Output of a DFT surrogate.

ML-DFT (r2SCAN) run on crystalline Ta₃MoN₄ on top of Al₂O₃ (remark: a learned potential made the glass) finished: ideal work of separation with unrelaxed surfaces = 1.1 J m-2
ML-DFT (r2SCAN) run on face-centered cubic Au, isolated Pd impurity finished: enthalpy of dissolution of the solute from its elemental form = -0.3 eV
ML-DFT (r2SCAN) run on CsGeON (space group Pca2₁) finished: hole eff. mass = 4 mₑ
ML-DFT (r2SCAN) run on Ni₃ScAs₂ (space group C2/m), (010) surface finished: work function φ = 4.4 eV
ML-DFT (r2SCAN) run on NaCaTiO3(OH) (space group P21) finished: electron effective mass m* = 2.6 mₑ
ML-DFT (r2SCAN) run on amorphous Si64Al27Sc9 oxide (remark: a learned potential made the glass) finished: per-atom formation energy = -3.0 eV atom⁻¹
ML-r²SCAN with HSE06 band edges run on WSr₃N₄ (space group Pmn2₁), N on the Sr site (remark: further charges may be stable) finished: ε(0/-1) − Ev = 1.5 eV
ML-r²SCAN+rVV10 run on TiSi₂(001) [Fddd]/Ba₂MgWO₆(110) (remark: this method failed a lab check) finished: interface separation energy = 1.3 J m-2
ML-DFT (r2SCAN) run on Pt₄PdThY₂ (space group Pm) finished: bulk modulus B0 = 133 GPa
ML-r²SCAN with HSE06 band edges run on AgScSe2 (space group P-3m1), Eu on Ag's site, in the growth that favours it most (remark: further charges may be stable) finished: E_form (EF at midgap) = 1.0 eV
ML-DFT (r2SCAN) run on Ac3AsS3 (space group R3c), (11-20) surface finished: ionization potential = 4.3 eV
ML-HSE06 on a learned potential's paths run on Cs3GdSb2O6 (space group P-3m1), Cs migration by the vacancy mechanism, charge: 2, path: the easiest finished: diffusion barrier = 0.8 eV
ML-DFT (r2SCAN) run on Sr₃AsP₂ (space group P6̄2m) (remark: without LO-TO splitting) finished: highest Γ-point phonon frequency = 407 1/cm
ML-DFT (r2SCAN) run on Mo₃Si deposited on N-terminated diamond(100) finished: specific interfacial energy = 3.2 J m-2
ML-DFT (r2SCAN) run on CuAgF₆ (space group P312), at a temperature of 300 K finished: κL (isotopically pure) = 9 W m-1 K-1
ML-r²SCAN+rVV10 run on AlCaNaTeO₆ (space group P312), (112̄0) surface finished: ionization potential = 6.5 eV
ML-hybrid DFT (HSE06) run on glassy aluminum silicon lanthanum oxide (Si/(Al+Si+La) = 0.34, La/(Al+Si+La) = 0.06) (remark: a learned potential made the glass) finished: predicted Eg (with band tails) = 5.5 eV
ML-r²SCAN+rVV10 run on amorphous Si62Mg28La10 oxide (remark: a learned potential made the glass) finished: density (d) = 3.1 g/cm³
ML-DFT (r2SCAN) run on crystalline OsNb on amorphous ZrO2 (remark: a learned potential made the glass) finished: ideal work of separation with unrelaxed surfaces = 3.8 J m-2
ML-r²SCAN+U and HSE06 run on SnIn₂Cd₂TiF₁₂ (space group R3) finished: static εr = 21
ML-DFT (r2SCAN) run on Ta₃Tm₂Ge₄ (space group P2₁/c) (remark: without LO-TO splitting) finished: highest Γ-point phonon frequency = 274 1/cm
ML-r²SCAN+rVV10 run on Ce(001) bonded to wurtzite-type ZnO(112̄0) (remark: this method failed a lab check) finished: work of interfacial separation per unit area = 2.5 J m-2
ML-DFT (r2SCAN) run on CsLaF₄ (space group Cm) finished: E_form = -3.9 eV atom⁻¹
ML-r²SCAN+rVV10 with HSE06 band edges run on single-layer PdSe₂ on a Ti₃C₂Cl₂ electrode (remark: this method failed a lab check) finished: Ec − EF at the interface = 0.9 eV
ML-DFT (r2SCAN) run on InY₂Rb₃O₆ (space group C2/m), neutral O vacancy, O-rich conditions finished: formation energy = 5.6 eV
ML-DFT (r2SCAN) run on PdS (space group C2/m) finished: rigidity modulus = 27 GPa
ML-r²SCAN+rVV10 run on K10Ga3Bi7 (space group Ibam) finished: predicted bandgap energy = 0.3 eV
ML-r²SCAN on a learned potential's paths run on Pt₃Zr (space group P6₃/mmc), Ptᵢ migration, path: the easiest finished: diffusion barrier = 0.8 eV
ML-DFT (r2SCAN) run on Al₂Co₂La (space group I4/mmm) finished: Drude plasma frequency calculated with r2SCAN = 2.9 eV
ML-DFT (r2SCAN) run on Ga₂Hf₂N (space group P1) finished: room-temperature resistivity = 42 micro-ohm cm
an ML model of a dielectric-dependent hybrid+SOC run on La0.5Bi0.5Al0.25Sc0.75O3/BaSnO3 on SrTiO3(001) (remark: this method failed a lab check) finished: conduction-band offset (BaSnO₃ minus La₀.₅Bi₀.₅Al₀.₂₅Sc₀.₇₅O₃) = -1.6 eV
ML-DFT (r2SCAN) run on ReTi₁₅Mg₄N₂₀ (space group P2/m), neutral N vacancy, N-rich conditions finished: formation energy = 0.5 eV